ML-r2SCAN+U predicts that the (100) surface plane of RbNa$_2$LiTi$_2$F$_{12}$ (space group P-1, No. 2) has an ionization potential of 8.85 eV.

ML-r²SCAN gives Nb$_6$IrPt (space group Pm-3, No. 200) an estimated band gap of 0.00 eV.

ML-r²SCAN predicts that TlNbO$_4$ (space group Pnc2, No. 30) has a mean electron mass of 0.96 electron masses.

ML-r2SCAN+rVV10 with HSE06 band edges predicts that orthorhombic GeS(100) with a D03 LaMg$_3$(100) overlayer (remark: this method failed a lab check) has an electron barrier of 0.54 eV.